These calculated values have been blurred a little, so none is exact

o-HfO2 in Pca21, complex of Ti at a Hf site and Zr at a Hf site by approximate HSE06 -> defect-pair binding energy for Ti_Hf(+1) + Zr_Hf(0) → Ti_Hf–Zr_Hf(+1) -0.44 eV
monoclinic ZrO2, N occupying one O site in the first coordination shell of F occupying one O site by approximate HSE06 (remark: F_O–N_O(+5) may not be converged) -> binding energy of the pair in charge state +5 -0.27 eV
4H-SiC, Ga on Si's site next to a vacancy of C by approximate HSE06 -> charge-conserving binding energy for Ga_Si(-1) + v_C(+2) → Ga_Si–v_C(+1) 2.32 eV